## non-crystalline Fe68Zr10B22 (at.%)
ML-r²SCAN results
remark: a learned potential made the glass; the modulus is about 15% above a fully relaxed glass's
Young's modulus E: 161 GPa

## amorphous SiO2/HfO2 gate stack with 75% Ag–25% Sr oxide dipole layer
ML-r²SCAN results
remark: a learned potential made the glass; this method failed a lab check; the HfO2 is largely crystalline
ΔVth: -1.06 V

## cubic Nb (110) deposited on cubic GeTe (111)
ML-r2SCAN+rVV10 results
remark: this method failed a lab check
ideal work of separation: 2.6 J/m²

## hexagonal InPdZr in P6_3/mmc, no. 194, (10-13) face
ML-r²SCAN results
γ_surf: 1.4 J/m²